Machine-learning estimates, not calculations

Pmc21 AlGaN2(010) [wurtzite (10-10)] on P63/mmc MoTe2(0001) by ML-predicted r²SCAN+rVV10 -> separation work 0.49 J m-2